Estimates from a network trained on simulations for real and hypothetical materials (not simulated directly):

| crystal | theory | unrelaxed work of separation [J/m²] |
|---|---|---|
| In(001) contact to MoTe₂ monolayer | ML-r2SCAN+rVV10 | 0.4 |